| formula | symmetry | theory | electronic polarisability [Å³ per formula unit] |
|---|---|---|---|
| SrMo2O7 | P42/mnm | ML-HSE06 | 16.0 |
| Th2Mo2O7 | Fd-3m | ML-HSE06 | 21.0 |